Estimated by a model fitted to DFT

Task: estimate the ML-estimated HSE06 result for an extra Cu atom between lattice sites in the first coordination shell of a vacant O site in α-quartz SiO2.
Answer: equilibrium binding energy at mid-gap 0.85 eV

Task: estimate the ML-predicted HSE06 result for a B atom occupying a Hf site paired with Sc at a Hf site in o-HfO2 (Pca21).
Answer: binding energy with pair and constituents neutral 0.98 eV

Q: What does ML-estimated HSE06 give for F on C's site next to Pd on C's site in 4H-SiC?
A: The binding energy for F_C(+1) + Pd_C(-1) → F_C–Pd_C(0) is 1.9 eV.

Task: estimate the ML-estimated HSE06 result for the nearest-neighbour pair of a single Ti atom replacing In and the S_O substitutional defect in bixbyite In2O3.
Answer: equilibrium binding energy at the conduction band's bottom 0.05 eV

Q: What does surrogate HSE06 give for Al substituting for W as a nearest neighbour of a single F atom replacing Se in 2H-WSe2?
A: The association energy for Al_W(-2) + F_Se(+1) → Al_W–F_Se(-1) is 1.86 eV.

Q: What does ML-HSE06 give for indium in place of one zirconium atom next to a zinc atom occupying a zirconium site in HfZrO4 (Pc) (an ordered alloy)?
A: The energy released by the reaction In_Zr(0) + Zn_Zr(+1) → In_Zr–Zn_Zr(+1) is 0.75 eV.

Q: What does ML-HSE06 give for the Fe_In-Ga_In complex in zinc-blende InP?
A: The fixed-charge binding energy for Fe_In(0) + Ga_In(0) → Fe_In–Ga_In(0) is -0.02 eV.

Task: estimate the ML-predicted HSE06 result for the first-neighbour pair formed by a vacancy left by a missing O atom and one Mn atom in place of a host Al atom in rhombohedral LaAlO3.
Answer: defect-pair binding energy for Mn_Al(0) + v_O(+2) → Mn_Al–v_O(+2) 0.48 eV

Q: What does surrogate HSE06 give for Nb on Ga's site next to interstitial F in zinc-blende GaSb?
A: The charge-conserving binding energy for Nb_Ga(0) + F_i(-1) → Nb_Ga–F_i(-1) is 0.2 eV.

Q: What does ML-HSE06 give for the Se_Si-Cu_i complex in diamond cubic Si (Fd-3m)?
A: The binding energy (positive if they attract) (Se_Si(0) + Cu_i(0) → Se_Si–Cu_i(0)) is 0.78 eV.

Q: What does surrogate HSE06 give for the 1NN complex of an extra Li atom between lattice sites with the Ga-on-Zr substitution in monoclinic ZrO2?
A: The complex binding energy, Ga_Zr(-1) + Li_i(-1) → Ga_Zr–Li_i(-2) is 0.75 eV.

Q: What does ML-predicted HSE06 give for an Y atom occupying a Cd site paired with a H interstitial in zinc-blende CdTe?
A: The energy released by the reaction Y_Cd(+1) + H_i(-1) → Y_Cd–H_i(0) is 0.66 eV.